Machine-learning estimates, not calculations

baddeleyite-type HfO₂, niobium-for-hafnium substitution adjacent to vanadium at an interstitial site; ML-estimated HSE06 hybrid DFT; E_bind for neutral defects (positive means attraction): 0.64 eV
diamond-cubic Ge (space group Fd-3m), Te_Ge substitutional defect immediately neighbouring Al at a site normally held by Ge; ML-HSE06; binding energy (positive if they attract) (between neutral defects): 1.59 eV
wurtzite GaN (space group P63mc), Mg occupying one Ga site and one Re atom in place of a host Ga atom side by side; estimated HSE06; pair binding energy for a Fermi level at mid-gap: 1.02 eV
3C-GaP, Sn on Ga's site next to interstitial Li; surrogate HSE06; binding energy, neutral complex from neutral partners: 0.01 eV
α-Al2O3, one O atom in an interstitial position paired with one Cu atom in an interstitial position at nearest-neighbour distance; estimated HSE06; charge-neutral pair binding energy: 4.56 eV
β-Ga2O3, 1NN complex of the Ga interstitial with one Ti atom in place of a host Ga atom; ML-estimated HSE06; binding energy for Ti_Ga(0) + Ga_i(+1) → Ti_Ga–Ga_i(+1): 0.29 eV
α-quartz SiO2, interstitial Cu and a single O interstitial on neighbouring sites; ML-HSE06; complex binding energy with E_F at mid-gap: 2.2 eV
silicon, Ag substituting for Si as a nearest neighbour of the B_Si substitutional defect; ML-HSE06; complex binding energy with E_F at the valence band's top: 0.73 eV